Approximate values from a learned model for real and hypothetical materials (not first-principles results):

Within ML-r2SCAN+rVV10 with HSE06 band edges, Ag (111)/CeO2 (110) is found to have a Schottky barrier to the conduction band of 1.10 eV.

Within ML-r2SCAN+rVV10 with HSE06 band edges, Cu (111)/LaPO4 (010) is found to have a Schottky barrier to the conduction band of 3.62 eV.